Predictions of a model fitted to DFT for known or invented materials.

[an ML model of a dielectric-dependent hybrid with spin–orbit coupling] Ca0.5Pb0.5SnO3/BaSn0.5Ge0.5O3 on NdScO3(001) (remark: this method failed a lab check): band offset CBM(second layer) − CBM(first layer) = -2.11 eV
[an ML model of a dielectric-dependent hybrid with spin–orbit coupling] β-Al1.25In0.25Y0.5O3/β-Al1.25In0.5Ga0.25O3 on β-Al0.25In0.5Ga1.25O3(−201) (remark: this method failed a lab check): band offset CBM(second layer) − CBM(first layer) = -0.67 eV
[an ML model of a dielectric-dependent hybrid with spin–orbit coupling] β-Al0.25In0.25Ga1.5O3/β-Al1.25In0.5Ga0.25O3 heterostructure, (010) orientation, at the in-plane lattice constant of β-AlGaO3 (remark: this method failed a lab check): band offset CBM(second layer) − CBM(first layer) = 0.38 eV
[an ML model of a dielectric-dependent hybrid with spin–orbit coupling] PbTiO3/BaTiO3 on CaSnO3(001) (remark: this method failed a lab check): band offset CBM(second layer) − CBM(first layer) = -0.06 eV
[an ML model of a dielectric-dependent hybrid with spin–orbit coupling] PbZr0.25Ti0.75O3/BiGaO3 on K0.5Ag0.5NbO3(001) (remark: this method failed a lab check): band offset CBM(second layer) − CBM(first layer) = 0.62 eV
[an ML model of a dielectric-dependent hybrid with spin–orbit coupling] Na0.5Ag0.5TaO3/SrSnO3 on K0.5Ag0.5TaO3(001) (remark: this method failed a lab check): band offset CBM(second layer) − CBM(first layer) = -0.01 eV
[an ML model of a dielectric-dependent hybrid with spin–orbit coupling] Ba0.5Pb0.5ZrO3/SrZr0.75Hf0.25O3 on LaInO3(001) (remark: this method failed a lab check): band offset CBM(second layer) − CBM(first layer) = 0.76 eV
[an ML model of a dielectric-dependent hybrid with spin–orbit coupling] β-AlIn0.25Ga0.75O3/β-Al1.5In0.25Ga0.25O3 on β-Al0.25Ga1.75O3(−201) (remark: this method failed a lab check): band offset CBM(second layer) − CBM(first layer) = 0.38 eV
[an ML model of a dielectric-dependent hybrid with spin–orbit coupling] YInO3/PbTiO3 on CaTiO3(001) (remark: this method failed a lab check): band offset CBM(second layer) − CBM(first layer) = -1.74 eV
[an ML model of a dielectric-dependent hybrid with spin–orbit coupling] β-Al1.25In0.5Ga0.25O3/β-In0.5Al0.5GaO3 heterostructure, (010) orientation, at the in-plane lattice constant of β-AlGaO3 (remark: this method failed a lab check): band offset CBM(second layer) − CBM(first layer) = -0.52 eV
[an ML model of a dielectric-dependent hybrid with spin–orbit coupling] β-Al1.25In0.25Ga0.5O3/β-AlIn0.5Ga0.5O3 on β-AlIn0.25Ga0.75O3(001) (remark: this method failed a lab check): band offset CBM(second layer) − CBM(first layer) = -0.55 eV
[an ML model of a dielectric-dependent hybrid with spin–orbit coupling] PbGe0.25Hf0.75O3/Sr0.5Ba0.5GeO3 heterostructure, (001) orientation, at the in-plane lattice constant of SrTiO3 (remark: this method failed a lab check): band offset CBM(second layer) − CBM(first layer) = -2.20 eV